Machine-learned estimates follow: all values approximate what the named method would give, and none is a calculation or measurement. Some random noise has been added.

System: Sn (white tin) on Si(110) with a single chlorine interstitial at the interface (remark: an idealized interface); functional: estimated r2SCAN meta-GGA; bulk-to-interface transfer energy (dopant energy at the best interface site minus that in the semiconductor): about -2.8 eV.
[estimated r2SCAN meta-GGA] The interface segregation energy for an interface between PtIn2 and Si(111) containing the Mo_i defect (remark: an idealized interface) is about -1.73 eV.
If estimated r2SCAN meta-GGA is used for the ruthenium interstitial at the interface of Mo3Si on Si(111) (remark: an idealized interface), the resulting interfacial segregation energy (energy at the preferred interface site, taking the semiconductor interior as zero) is about -1.9 eV.
Going by estimated r2SCAN meta-GGA, the minimum segregation energy (interface minus semiconductor interior, at the most favourable site) for Bi on Ge(111) with interstitial nitrogen at the interface (remark: an idealized interface) should be -0.3 eV.
The estimated r2SCAN meta-GGA prediction for the interface segregation energy of a single manganese interstitial where ErS (relaxed from COD 1527342) meets Si(111) (remark: an idealized interface) is -1.06 eV.
